About these data: all values are estimated by a machine-learned model of the named method and are neither calculated nor measured. Some random noise has been added.

With ML-estimated r2SCAN+rVV10, the relaxed separation work for Ag(001)/fluorite-type CaF2(111) with B at 0.82 monolayer coverage between film and substrate (remark: this method failed a lab check: a work of adhesion's change between two substrates) is 0.4 J/m².
With exchange and correlation described by ML-estimated r2SCAN+rVV10, the relaxed separation work for VSi-ended A15-type V3Si(001) coated with Al3Sc(111), with B at 13.0 atoms per nm² at the boundary (remark: this method has passed no lab check, and failed one on pairs that react) is 3.29 J/m².
Here the separation energy per unit area (after relaxation, impurity kept on the side that minimizes the energy) for Sr(111) on anti-CdI2-type Ta2C(01-11) with 13.6 atoms/nm² of C between them (remark: not checked against measurements) is given by ML-estimated r2SCAN as 2.1 J/m².
According to ML-estimated r2SCAN+rVV10, the relaxed separation work for Rh(111) on delafossite-type PtCoO2(11-20) with Mg at 10.4 atoms per nm² trapped beneath the film (remark: this method has passed no lab check, and failed one on pairs that react) equals 3.2 J/m².
With exchange and correlation described by ML-estimated r2SCAN, the impurity-modified work of separation for Pt(111) in contact with rutile-type IrO2(110) across an interface containing 11.3 B atoms per square nanometre (remark: not checked against measurements) is 3.56 J/m².
